Rh, Te as a dilute alloying solute; ML-r2SCAN; ΔH_sol (elemental solute reference): 0.37 eV
Nb, Hf as a dilute alloying solute; ML-r2SCAN; ΔH_sol (elemental solute reference): 0.28 eV
Sr in Im-3m, dilute Mn solute; ML-r2SCAN; ΔH_sol (elemental solute reference): 0.94 eV
Co in No. 194, La as a dilute alloying solute; ML-r2SCAN; ΔH_sol (elemental solute reference): 3.48 eV
Sn in No. 141, Mo as a dilute alloying solute; ML-r2SCAN; ΔH_sol (elemental solute reference): 2.18 eV
Ru in No. 194, Ba as a dilute alloying solute; ML-r2SCAN; ΔH_sol (elemental solute reference): 6.11 eV
face-centered tetragonal In, O as a dilute alloying solute; ML-r2SCAN; ΔH_sol (elemental solute reference): -1.09 eV